Within ML-r²SCAN with HSE06 band edges, the tungsten–β-Ga$_2$O$_3$(100) interface (remark: this method failed a lab check) is found to have an electron barrier of 0.34 eV.
a-Co-B (47 at.% B, balance Co) was studied in ML-r²SCAN (remark: a learned potential made the glass; the modulus is about 15% above a fully relaxed glass's), where its Young's modulus equals 231 GPa.
Within ML-r²SCAN and r²SCAN+rVV10, tetragonal rubidium potassium magnesium phosphide (RbKMg$_2$P$_2$) (#99) is found to have an electronic permittivity of 5.47.
Within ML-HSE, triclinic RbTiGeRu (#2) is found to have a predicted band gap of 0.00 eV.
Within ML-r²SCAN, rhombohedral Nb$_3$Cu$_8$P$_{10}$RhO$_{42}$ (#160) is found to have a static permittivity of 10.9.
A dilute Mn dopant in hexagonal Ru (#194) was studied in ML-r²SCAN, where its heat of solution from its element equals 0.14 eV.
a crystalline MgTaN$_2$/a-ZrO$_2$ stack was studied in ML-r²SCAN (remark: a learned potential made the glass; this method failed a lab check), where its effective work function equals 3.55 eV.
SrMo on amorphous Al2O3 was studied in ML-r²SCAN (remark: a learned potential made the glass; this method failed a lab check), where its effective work function equals 3.29 eV.